Estimates, from a fitted model

The ML-estimated band-gap energy of BeFe2Li2O5 at room temperature is 2.07 electron volts.
Ca2PrInTe5 (space group Cmc21)    ML-estimated band gap    1.24 electron volts
At ambient conditions the ML-estimated bandgap of Hg0.3Cd0.7Te (#216) is 0.71 electronvolts.
Here we consider Cs4NaCeCl8, which has an ML-estimated band gap of 3.95 eV.